Properties predicted by machine learning for real and hypothetical materials

orthorhombic Pd$_2$Fe$_2$O$_7$ [Iba2] / ML-r2SCANh, of the electrons alone, at long wavelengths / optical birefringence 0.211
tetragonal Mg$_3$GaAlTe$_4$ [I$\bar{4}$m2] / ML-r2SCAN+rVV10 / energy separation between the two highest valence bands 1.051 eV
Ti2PdP [Cmcm] / ML-r²SCAN / interband imaginary permittivity ε″ at 1.5 eV 25.3
triclinic Ge$_4$H$_{10}$Cl$_3$N$_2$O$_2$U [P$\bar{1}$] / ML-r2SCAN+rVV10 / Debye temperature 191 K
CsRbK2S2 [P4mm] / ML-r2SCAN + spin-orbit coupling / valence-band spin-splitting energy 0.04 meV
tetragonal Sr$_3$Cu$_2$Ga [P4/mmm] / ML-r²SCAN / lowest bulk plasmon energy 9.9 eV
monoclinic Eu$_5$SiO$_4$I$_6$ [P2$_1$/c] / ML-r²SCAN / Young's modulus (Y) 38.9 GPa
Y10Mg3Zn2Pd21Se14 [I4/mmm] / ML-r²SCAN / mean atomic volume 19.2 Å³ per atom
hexagonal Nb$_2$Co$_6$Ge$_4$C [P$\bar{6}$] / ML-r²SCAN / minimum unscreened plasma energy over polarizations 1.43 eV
hexagonal LaPt$_6$Zn$_4$ [P$\bar{6}$m2] / ML-r²SCAN (remark: probably metallic, and in good metals electrons carry most of the heat) / theoretical minimum κ$_L$ 0.665 W m-1 K-1
hexagonal Hf$_4$AlC$_2$S [P$\bar{6}$m2] / ML-r²SCAN / universal anisotropy index A^U 0.0228
cubic ordered Mo$_{0.5}$W$_{0.5}$N$_2$ [Fm$\bar{3}$m] / ML-r²SCAN / modulus of hydrostatic compression 146 GPa